ZrN(100)/single-layer SnSe junction / ML-r2SCAN+rVV10 / unrelaxed work of separation: 1.34 J/m²
monolayer Bi2Se3 on RuAl(110) / ML-r2SCAN+rVV10 / unrelaxed work of separation: 3.25 J/m²
Mn3Cr10Rh2C6N9 (P6322), (11-20) surface / ML-RPBE / adsorption energy of OOH by RPBE: 2.64 eV
Ge3Sr14Te9Tl2 (P2), point defect V(Te)^{0}, Te-rich / ML-r2SCAN+rVV10 / formation energy: 4.35 eV
Al2DyLaO6 (Pmn2_1) / ML-HSE (remark: 4f levels left out) / predicted band gap: 6.48 eV
Dy3TaNb2C6 (P1) / ML-r²SCAN / bulk modulus: 203 GPa
Ba0.5Sr0.5TiO3/LaScO3 on Ba0.5Sr0.5Zr0.25Sn0.75O3(001) / an ML model of a dielectric-dependent hybrid + SOC (remark: this method failed a lab check) / hole barrier from the first layer into the second: 0.42 eV
non-crystalline Te0.72Ge0.15S0.13 / ML-r2SCAN with HSE06's shift (remark: a learned potential made the glass; this method failed a lab check) / predicted Tauc gap: 0.66 eV
(10-1) O4Rb3Sb surface (P2/c) / ML-r²SCAN / ionization potential: 3.43 eV
tetragonal MgF2(101)/cubic ZnGa2O4(100) stack / ML-r2SCAN+rVV10 with HSE06 band edges / valence offset (film less substrate): -1.91 eV
ZnSeCoP (Cc), (010) surface / ML-r2SCAN+rVV10 / ionization potential: 5.41 eV
Bi2Gd2Mn3S12Sb2 (P-1) / ML-r²SCAN / hole mass: 2.70 m_e